Estimates for ideal, clean interfaces

* P4/mmm K2PdCl4(100) with a Fd-3m Ge(111) overlayer: surrogate r2SCAN+rVV10 work of separation 0.28 J/m²
* Pmn21 Cu2HgSiS4(110) with an I41/a BaAu2O4(100) overlayer: surrogate r2SCAN+rVV10 work of separation 1.33 J/m²
* Fm-3m TbTe(100) with a Fm-3m ThSe(100) overlayer: surrogate r2SCAN+rVV10 work of separation 1.24 J/m²
* Pnma CaTiO3(001) with a F-43m GaSb(110) overlayer: surrogate r2SCAN+rVV10 work of separation 0.49 J/m²
* I4/mmm MoSi2(101) with a P6/mmm SrPd5(10-10) overlayer: surrogate r2SCAN+rVV10 work of separation 3.93 J/m²
* P63/mmc Ti(0001) with a P6222 TaGe2(0001) overlayer: surrogate r2SCAN+rVV10 work of separation 4.82 J/m²
* P42/nmc ZrO2(100) with a Pna21 ZnSiN2(010) overlayer: surrogate r2SCAN+rVV10 work of separation 1.73 J/m²
* P-3m1 SnS2(0001) with a Fd-3m TiW(100) [bcc (100)] overlayer: surrogate r2SCAN+rVV10 (remark: this method failed a lab check: work of separation) work of separation 4.16 J/m²
* R-3 BiI3(0001) with a Fd-3m ScNi2(111) overlayer: surrogate r2SCAN+rVV10 (remark: this method failed a lab check: work of separation) work of separation 1.39 J/m²
* Fm-3m CrN(100) with an Immm V3B4(001) overlayer: surrogate r2SCAN+rVV10 (remark: this method failed a lab check: work of separation) work of separation 4.42 J/m²
* Pmn21 Cu2HgSiSe4(010) on Pc Ag2ZnSiS4(010): surrogate r2SCAN+rVV10 work of separation 0.73 J/m²
* P4/nmm PrOCl(001) with an Immm V3B4(112) overlayer: surrogate r2SCAN+rVV10 (remark: this method failed a lab check: work of separation) work of separation 0.51 J/m²